orthorhombic CuNaUSe3 (Cmcm, #63) | ML-r²SCAN+rVV10 and HSE06 | static permittivity: 13
rhombohedral MgGaPO (R3m, #160) | ML-r²SCAN+rVV10 | static permittivity: 10
orthorhombic Rb4Zn3Ni3Se8 (Fmmm, #69) | ML-r²SCAN and r²SCAN+rVV10 | static permittivity: 9
orthorhombic Fe3SbWO10 (Cmcm, #63) | ML-r²SCAN+U and HSE06 | static permittivity: 24
Mg2Mo3O8 (P-1) | ML-r²SCAN+U and HSE06 | static permittivity: 13
hexagonal LaP3O9·3H2O (P-6, #174) | ML-r²SCAN+U, with HSE06's ε∞ | static permittivity: 6.4
trigonal Sc2O2Se (P-3m1, #164) | ML-DFT-r2SCAN | static permittivity: 18
monoclinic ZnP2O6 (zinc metaphosphate) (C2/c, #15) | ML-r²SCANh | static permittivity: 7
orthorhombic CsK2RbPu2F12 (Pmmm, #47) | ML-r²SCAN+U and HSE06 | static permittivity: 7
tetragonal Mg2BeSrS4 (I-42m, #121) | ML-DFT-r2SCAN | static permittivity: 10
orthorhombic CuScGeSe3 (Cmcm, #63) | ML-DFT-r2SCAN | static permittivity: 68
hexagonal SrAgSb (P6_3/mmc, #194) | ML-r²SCAN and r²SCAN+rVV10 | static permittivity: 21
monoclinic Ga8AgP3Se4S4 (C2, #5) | ML-r²SCAN and r²SCAN+rVV10 | static permittivity: 10
trigonal KCa7InSn6Te7O42 (P3, #143) | ML-r²SCAN+rVV10 and HSE06 | static permittivity: 10
SrCa4Mg3Si8O24 (Pc) | ML-r²SCAN+U, with HSE06's ε∞ | static permittivity: 8
MnGa2S4 (I-4) | ML-r²SCAN and PBEsol+U | static permittivity: 9
orthorhombic CaTi3O7 (Pnma, #62) | ML-DFT-r2SCAN | static permittivity: 11
rhombohedral CaTi(TeO4)3 (R3c, #161) | ML-DFT-r2SCAN | static permittivity: 16
orthorhombic Y2ZrSe5 (Pnma, #62) | ML-DFT-r2SCAN | static permittivity: 20
Rb2CrO4 (Fddd) | ML-PBEsol+U | static permittivity: 6.4
monoclinic NaSbF4 (sodium tetrafluoroantimonate) (C2, #5) | ML-PBEsol+U | static permittivity: 8
Ca4FeW4BrO15 (Cmc21) | ML-r²SCAN+U and HSE06 | static permittivity: 19
Th2CdP2O2 (P-4m2) | ML-r²SCAN and HSE06 | static permittivity: 27
monoclinic KLiPbSe2 (C2/m, #12) | ML-r²SCAN+rVV10 and PBEsol+U | static permittivity: 13
monoclinic Ta2Pt3Se8 (C2, #5) | ML-r²SCAN and r²SCAN+rVV10 | static permittivity: 13
monoclinic Tb2Gd3YO9 (C2/m, #12) | ML-DFT-r2SCAN | static permittivity: 17
orthorhombic Lu2HfO5 (Cmcm, #63) | ML-DFT-r2SCAN | static permittivity: 11
cubic CuInCr4S8 (F-43m, #216) | ML-DFT-r2SCAN | static permittivity: 12
monoclinic SrGdGeVSe6 (P2_1, #4) | ML-r²SCAN+U, with HSE06's ε∞ | static permittivity: 18
rhombohedral Ra2BiSbO6 (R-3, #148) | ML-DFT-r2SCAN | static permittivity: 33
chalcopyrite lithium aluminum telluride | ML-r²SCAN and r²SCAN+rVV10 | static permittivity: 8
rhombohedral GdSc3O6 (R-3m, #166) | ML-r²SCAN and HSE06 | static permittivity: 21